Estimated by a model fitted to DFT

estimated r2SCAN+rVV10 predicts that hexagonal NbN (101̄0) on an orthorhombic Cu₃Sn (001) substrate has a work per unit area to separate the interface into two free surfaces of 1.08 J m⁻². estimated r2SCAN+rVV10 predicts that hexagonal Tm (101̄1) on an orthorhombic YGe (001) substrate has a work per unit area to separate the interface into two free surfaces of 2.13 J m⁻². estimated r2SCAN+rVV10 predicts that fcc Cu (100) on a monoclinic HfZrO₄ (102̄) [ferroelectric hafnia (210)] substrate (remark: this method failed a lab check: work of separation) has a work per unit area to separate the interface into two free surfaces of 1.21 J m⁻². estimated r2SCAN+rVV10 predicts that cubic ZrC (100) on a β-Mo₂N (001) substrate has a work per unit area to separate the interface into two free surfaces of 2.53 J m⁻². estimated r2SCAN+rVV10 gives Fm-3m TiN(100) on Fd-3m HfW2(100) a work per unit area to separate the interface into two free surfaces of 2.69 J m⁻². estimated r2SCAN+rVV10 predicts that cubic YMg (111) on a trigonal CaMg₂Bi₂ (101̄1) substrate (remark: this method failed a lab check: work of separation) has a work per unit area to separate the interface into two free surfaces of 1.31 J m⁻². estimated r2SCAN+rVV10 gives ferroelectric orthorhombic ZrO₂ (110) on a M-LiTa₃O₈ (110) substrate a work per unit area to separate the interface into two free surfaces of 2.34 J m⁻². estimated r2SCAN+rVV10 gives orthorhombic Pd₃S (001) on a TiSi₂ (010) (Cmcm) substrate a work per unit area to separate the interface into two free surfaces of 3.4 J m⁻². estimated r2SCAN+rVV10 predicts that Cmcm CaAg(001) on I41md TaP(001) has a work per unit area to separate the interface into two free surfaces of 2.5 J m⁻². estimated r2SCAN+rVV10 predicts that δ-NbN (100) on a tetragonal TaP (101) substrate has a work per unit area to separate the interface into two free surfaces of 2.56 J m⁻². estimated r2SCAN+rVV10 gives trigonal Zr₅Te₆ (101̄1) on a cubic ScPt₃ (110) substrate a work per unit area to separate the interface into two free surfaces of 2.52 J m⁻². estimated r2SCAN+rVV10 predicts that cubic InAs (110) on an antiperovskite Na₃OCl (110) substrate has a work per unit area to separate the interface into two free surfaces of 1.01 J m⁻². estimated r2SCAN+rVV10 gives an Au (001) coating on BaWO₄ (101) (remark: this method failed a lab check: a work of adhesion's change between two substrates) a reversible work per unit area to separate the interface into two free surfaces of 0.5 J m⁻². estimated r2SCAN+rVV10 gives cubic RbCl (100) on a cubic GaN (110) substrate a work per unit area to separate the interface into two free surfaces of 0.6 J m⁻². estimated r2SCAN+rVV10 gives a Fe (110) coating on ReB₂ (101̄0) (remark: this method has passed no lab check, and failed one on pairs that react) a reversible work per unit area to separate the interface into two free surfaces of 5.05 J m⁻². estimated r2SCAN+rVV10 gives tetragonal YSi₂ (001) on an α-Pt₂Si (100) substrate a work per unit area to separate the interface into two free surfaces of 2.93 J m⁻². estimated r2SCAN+rVV10 gives hexagonal Ho (101̄1) on a bcc Cr (100) substrate a work per unit area to separate the interface into two free surfaces of 2.76 J m⁻². estimated r2SCAN+rVV10 gives orthorhombic ZrGe₂ (010) on an orthorhombic BiTi₈O₇ (010) substrate a work per unit area to separate the interface into two free surfaces of 2.02 J m⁻². estimated r2SCAN+rVV10 predicts that body-centered tetragonal In (001) on an orthorhombic antiperovskite Sr₃SiO (010) substrate (remark: this method failed a lab check: work of separation) has a work per unit area to separate the interface into two free surfaces of 1.28 J m⁻². estimated r2SCAN+rVV10 predicts that C15 ScNi₂ (100) on a monoclinic NbAs₂ (201̄) substrate has a work per unit area to separate the interface into two free surfaces of 3.11 J m⁻². estimated r2SCAN+rVV10 predicts that cubic Ir₃Ge₇ (110) on a B2 TiRe (110) substrate has a work per unit area to separate the interface into two free surfaces of 4.26 J m⁻². estimated r2SCAN+rVV10 predicts that C40 TaGe₂ (0001) on an α2-Ti₃Al (0001) substrate has a work per unit area to separate the interface into two free surfaces of 4.48 J m⁻². estimated r2SCAN+rVV10 gives Pm-3m ScPt(110) on R32 Ni3S2(01-12) a work per unit area to separate the interface into two free surfaces of 2.71 J m⁻². estimated r2SCAN+rVV10 gives CsCl-type HoHg (100) on a ferroelectric orthorhombic ZrO₂ (100) substrate (remark: this method failed a lab check: work of separation) a work per unit area to separate the interface into two free surfaces of 2.87 J m⁻².